Surrogate-model predictions

ML-HSE06 predicts that a nearest-neighbor pair of Sr in place of one In atom and substitutional Br on the O sublattice in bixbyite In2O3 (space group Ia-3) has a pair binding energy at total charge +3 of 1.25 eV.
estimated HSE06 gives a vacant aluminum site paired with a cobalt interstitial in α-Al2O3 (space group R-3c) an association energy for v_Al(-3) + Co_i(+1) → v_Al–Co_i(-2) of 2.53 eV.
surrogate HSE06 predicts that the Al_W-Ca_W complex in 2H-WSe2 (space group P63/mmc) has a binding energy of the -2 complex of 0.67 eV.
ML-predicted HSE06 gives P at a site normally held by Hf and substitutional Te on the O site side by side in monoclinic HfO2 a complex binding energy for total charge +3 of 1.6 eV.
ML-estimated HSE06 gives the O_C-C_i complex in cubic diamond (C) a binding energy of the pair in charge state +1 of 4.61 eV.
ML-estimated HSE06 predicts that a complex of an extra Be atom between lattice sites and interstitial Be at nearest-neighbour separation in hexagonal La2O3 (space group P-3m1) has a binding energy (positive if they attract) (between neutral defects) of 0.23 eV.
surrogate HSE06 predicts that the Re-on-Si substitution next to C substituting for Si in β-Si3N4 has a binding energy for E_F pinned at mid-gap of 0.85 eV.
surrogate HSE06 predicts that the nearest-neighbour configuration of an extra N atom between lattice sites and Be on the In sublattice in crystalline InGaZnO4, with Ga and Zn ordered in rows has a binding energy (positive if they attract) (Be_In(-1) + N_i(0) → Be_In–N_i(-1)) of 0.74 eV.
ML-estimated HSE06 gives Cl substituting for O directly beside the P_O substitutional defect in monoclinic ZrO2 a binding energy evaluated at the host's own trapped hole's level of -1.13 eV.
ML-HSE06 predicts that the nearest-neighbour pair of substitutional Ba on the Ga site and As at a site normally held by Ga in wurtzite GaN (space group P63mc) has a binding energy of the neutral pair of 2.32 eV.
ML-HSE06 predicts that a vacant Zn site and La on the Zn sublattice side by side in sphalerite ZnSe has a binding energy in the neutral charge state of 2.59 eV.
surrogate HSE06 gives the Be_Mo substitutional defect as a nearest neighbour of the Mn interstitial in bulk 2H-MoS2 a pair binding energy for a Fermi level at the conduction band's bottom of 2.36 eV.
ML-predicted HSE06 predicts that the first-neighbour pair formed by one Fe atom in an interstitial position and Zr occupying one Al site in wurtzite AlN has a defect-pair binding energy for Zr_Al(0) + Fe_i(0) → Zr_Al–Fe_i(0) of 0.84 eV.
ML-estimated HSE06 gives the first-neighbour pair formed by one Al atom in place of a host Y atom and Mg at a site normally held by Y in bixbyite Y2O3 a binding energy (positive if they attract) (Al_Y(+1) + Mg_Y(0) → Al_Y–Mg_Y(+1)) of 0.86 eV.
estimated HSE06 gives a single Cu atom replacing Si as a nearest neighbour of S substituting for O in alpha-quartz SiO2 (space group P3221) a binding energy (positive if they attract) (Cu_Si(-1) + S_O(0) → Cu_Si–S_O(-1)) of 3.71 eV.
estimated HSE06 predicts that S on C's site next to Y on C's site in 4H-SiC has a pair binding energy at total charge +1 of 1.03 eV.
ML-estimated HSE06 predicts that the Cd_Ga-Sr_Ga complex in β-Ga2O3 (space group C2/m) has a binding energy (attraction positive) for Cd_Ga(-1) + Sr_Ga(-1) → Cd_Ga–Sr_Ga(-2) of -0.41 eV.
ML-HSE06 predicts that As on Si's site next to interstitial H in ZrSiO4 (space group I41/amd) has a binding energy (positive if they attract) (As_Si(+1) + H_i(+1) → As_Si–H_i(+2)) of -0.35 eV.
ML-estimated HSE06 gives Al on Ga's site next to Ni on In's site in In0.5Ga0.5As, with In and Ga in alternate (001) planes (the real alloy is mostly random) a binding energy (positive if they attract) (Al_Ga(0) + Ni_In(0) → Al_Ga–Ni_In(0)) of 0.01 eV.
estimated HSE06 predicts that Zn substituting for In as a nearest neighbour of an interstitial K atom in zinc-blende InP has a binding energy of the neutral pair of 1.81 eV.
ML-predicted HSE06 predicts that C on Sn's site next to Ga on Sn's site in rutile SnO2 (space group P42/mnm) has a fixed-charge binding energy (q = +1) of 0.97 eV.
ML-predicted HSE06 predicts that the Be_i defect as a nearest neighbour of Be occupying one Si site in diamond cubic Si (space group Fd-3m) has a binding energy (positive if they attract) (Be_Si(-2) + Be_i(+2) → Be_Si–Be_i(0)) of 2.3 eV.
ML-predicted HSE06 gives Be on Hf's site next to Sr on Hf's site in HfZrO4 (space group Pc) (an ordered alloy) a E_B (neutral) of 2.07 eV.
ML-predicted HSE06 predicts that a single Cd atom replacing W adjacent to the Ge_W substitutional defect in 2H-WS2 (space group P63/mmc) has a fixed-charge binding energy (q = -2) of 0.1 eV.
estimated HSE06 gives a single Si atom replacing Ga in the first coordination shell of the K interstitial in zinc-blende GaAs a neutral binding energy of -0.09 eV.
ML-predicted HSE06 predicts that a hydrogen interstitial beside scandium replacing a silicon atom in hafnon, HfSiO4 has a pair binding energy (Sc_Si(0) + H_i(+1) → Sc_Si–H_i(+1)) of 0.55 eV.
ML-predicted HSE06 gives an Al atom occupying a Sc site next to a Fe_i interstitial in C-type Sc2O3 a defect-pair binding energy for Al_Sc(0) + Fe_i(+2) → Al_Sc–Fe_i(+2) of 0.67 eV.
ML-predicted HSE06 predicts that niobium replacing a calcium atom next to a Li_i interstitial in alpha-CaF2 has a binding energy at E_F = mid-gap of -0.18 eV.
ML-HSE06 gives a beryllium atom occupying a boron site next to nickel in place of one boron atom in c-BN a binding energy when E_F lies at the valence band's top of 0.82 eV.
ML-predicted HSE06 gives a complex of a Cr atom at an interstitial site and an extra, interstitial Zn atom in wurtzite ZnO (space group P63mc) an association energy for Cr_i(0) + Zn_i(+2) → Cr_i–Zn_i(+2) of 0.66 eV.
ML-estimated HSE06 predicts that Ga on Ge's site next to interstitial Cr in rutile GeO2 has a binding energy (positive if they attract) (Ga_Ge(-1) + Cr_i(+3) → Ga_Ge–Cr_i(+2)) of 1.54 eV.
ML-predicted HSE06 gives the nearest-neighbour configuration of B on the Al sublattice and one Zr atom in place of a host La atom in rhombohedral LaAlO3 a binding energy with the Fermi level at the conduction band's bottom of 0.19 eV.